Estimated by a model fitted to DFT

{"formula": "cobalt monosilicide (111) deposited on ScPt3(111)", "xc": "ML-r²SCAN+rVV10", "work of separation [J m⁻²]": 3.66}
{"formula": "nickel(110) deposited on niobium(110)", "xc": "ML-r²SCAN+rVV10", "work of separation [J m⁻²]": 4.57}
{"formula": "zirconium disilicide (010) deposited on palladium(100)", "xc": "ML-r²SCAN+rVV10", "work of separation [J m⁻²]": 4.97}
{"formula": "Ti3Se4(10-10) deposited on rhodium(111)", "xc": "ML-r²SCAN+rVV10", "work of separation [J m⁻²]": 2.39}
{"formula": "NdCd(111) deposited on magnesium chloride (0001)", "xc": "ML-r²SCAN+rVV10", "remark": "this method failed a lab check: work of separation", "work of separation [J m⁻²]": 0.28}
{"formula": "I41md TaAs(001) on Fm-3m Rb2PtCl6(100)", "xc": "ML-r²SCAN+rVV10", "remark": "this method failed a lab check: work of separation", "work of separation [J m⁻²]": 0.17}
{"formula": "platinum ditelluride (0001) deposited on nickel monosilicide (001)", "xc": "ML-r²SCAN+rVV10", "work of separation [J m⁻²]": 1.08}
{"formula": "R-3m PtCoO2(01-12) on P-3m1 Co2AlSi2(0001)", "xc": "ML-r²SCAN+rVV10", "work of separation [J m⁻²]": 2.34}
{"formula": "PrCd(111) deposited on tetragonal barium titanate (100)", "xc": "ML-r²SCAN+rVV10", "remark": "this method failed a lab check: work of separation", "work of separation [J m⁻²]": 2.34}
{"formula": "4H SiC(10-10) on Pnma Li3PO4(100)", "xc": "ML-r²SCAN+rVV10", "work of separation [J m⁻²]": 1.15}
{"formula": "hafnium dodecaboride (110) deposited on TmMg(110)", "xc": "ML-r²SCAN+rVV10", "work of separation [J m⁻²]": 4.29}
{"formula": "Ni2In3(10-10) deposited on magnesium molybdate (110)", "xc": "ML-r²SCAN+rVV10", "remark": "this method failed a lab check: work of separation", "work of separation [J m⁻²]": 0.64}
{"formula": "magnesium tungstate (010) deposited on indium monoselenide (0001) [P6_3/mmc]", "xc": "ML-r²SCAN+rVV10", "work of separation [J m⁻²]": 0.25}
{"formula": "P63/mmc Ti(0001) on R-3m PtCoO2(01-12)", "xc": "ML-r²SCAN+rVV10", "work of separation [J m⁻²]": 5.13}
{"formula": "platinum(110) deposited on ruthenium diboride (100)", "xc": "ML-r²SCAN+rVV10", "work of separation [J m⁻²]": 4.64}
{"formula": "molybdenum monoboride (001) deposited on Ti9Se2(010)", "xc": "ML-r²SCAN+rVV10", "work of separation [J m⁻²]": 3.11}